Ti-Mg-In-Ni compound TiMg2InNi [P4/nmm, #129]
functional: ML-r2SCAN meta-GGA
real relative permittivity (n² − k²) at 633 nm: -6.4

BaPd2SrAs (barium palladium strontium arsenide) [P21/m, #11]
functional: ML-r2SCAN+rVV10
real relative permittivity (n² − k²) at 633 nm: 4.8